# Values estimated by a neural network for possibly hypothetical materials

According to ML-DFT-r2SCAN, a-SiMgON (33.5 at.% Si, 5.4 at.% Mg, 38.5 at.% O and 22.6 at.% N) (remark: a learned potential made the glass) has an estimated E_g (with band tails) of 3.5 eV.
At the ML-r²SCAN+D3 level, a-Te-As-Ge-Se (22 at.% As, 20 at.% Ge and 14 at.% Se, balance Te) (remark: a learned potential made the glass) shows an estimated E_g excluding tail states of 1.1 eV.
According to ML-r²SCAN+D3, a-As-S-Sb (42 at.% S and 6 at.% Sb, balance As) (remark: a learned potential made the glass) has an estimated E_g excluding tail states of 1.7 eV.
At the ML-DFT-HSE06 level, a-Te-Ga-Si-Ge (12 at.% Ga, 9 at.% Si and 5 at.% Ge, balance Te) (remark: a learned potential made the glass) shows an estimated E_g excluding tail states of 1.4 eV.
According to ML-DFT-HSE06, amorphous silicon scandium aluminum oxide (Sc/(Si+Sc+Al) = 0.29, Al/(Si+Sc+Al) = 0.11) (remark: a learned potential made the glass) has an estimated E_g (with band tails) of 5.6 eV.
At the ML-DFT-r2SCAN level, amorphous Ta44Al31Si25 oxide (remark: a learned potential made the glass) shows an estimated E_g (with band tails) of 3.7 eV.
At the ML-DFT-HSE06 level, a-AlSiON (25.5 at.% Al, 13.1 at.% Si, 55.3 at.% O and 6.1 at.% N) (remark: a learned potential made the glass) shows an estimated E_g (with band tails) of 4.7 eV.
At the ML-DFT-r2SCAN level, amorphous aluminum lanthanum silicon oxide (La/(Al+La+Si) = 0.22, Si/(Al+La+Si) = 0.15) (remark: a learned potential made the glass) shows an estimated E_g (with band tails) of 4.2 eV.
According to ML-DFT-r2SCAN, a-SiLaON (22.3 at.% Si, 16.8 at.% La, 43.3 at.% O and 17.7 at.% N) (remark: a learned potential made the glass) has an estimated E_g (with band tails) of 3.3 eV.
At the ML-r²SCAN+D3 level, amorphous Ga15Sb8Te77 (remark: a learned potential made the glass) shows an estimated E_g excluding tail states of 0.9 eV.
According to ML-DFT-r2SCAN, amorphous La47Si46Mg7 oxide (remark: a learned potential made the glass) has an estimated E_g (with band tails) of 4.5 eV.
At the ML-DFT-HSE06 level, amorphous As74Al26 oxynitride with 29% N (remark: a learned potential made the glass) shows an estimated E_g (with band tails) of 3.5 eV.
At the ML-DFT-r2SCAN level, amorphous yttrium silicon tellurium strontium oxide (Si/(Y+Si+Te+Sr) = 0.22, Te/(Y+Si+Te+Sr) = 0.09, Sr/(Y+Si+Te+Sr) = 0.08) (remark: a learned potential made the glass) shows an estimated E_g (with band tails) of 3.7 eV.
According to ML-DFT-HSE06, amorphous Si50Mg34Ti16 oxynitride with 21% N (remark: a learned potential made the glass) has an estimated E_g (with band tails) of 3.5 eV.
According to ML-DFT-r2SCAN, amorphous silicon strontium oxide (Si0.77Sr0.23O1.77) (remark: a learned potential made the glass) has an estimated E_g (with band tails) of 4.3 eV.
At the ML-DFT-r2SCAN level, amorphous silicon scandium yttrium oxide (Sc/(Si+Sc+Y) = 0.4, Y/(Si+Sc+Y) = 0.09) (remark: a learned potential made the glass) shows an estimated E_g (with band tails) of 4.4 eV.